* ZnSn3 [I4_1/acd]: ML-DFT (r2SCAN) cohesive energy including spin-orbit coupling 2.50 eV atom⁻¹